Estimates for ideal, clean interfaces

Task: estimate the ML-estimated r2SCAN+rVV10 result for the Gd2BiO2 (001) [I4/mmm]/WN (0001) [P-6m2] interface.
Answer: ideal work of separation 4.7 J m-2

Task: estimate the ML-estimated r2SCAN+rVV10 result for the CuAl2 (101) [I4/mcm]/TbHg (110) [Pm-3m] interface.
Answer: ideal work of separation 2.2 J m-2

Q: What does ML-estimated r2SCAN+rVV10 give for Fd-3m MgCu2(110) on C2/c Cu6Sn5(100)?
A: The ideal work of separation is 2.5 J m-2.

Q: What does ML-estimated r2SCAN+rVV10 give for the La2Hf2O7 (110) [Fd-3m]/ZrS3 (001) [P21/m] interface?
A: The ideal work of separation is 0.4 J m-2.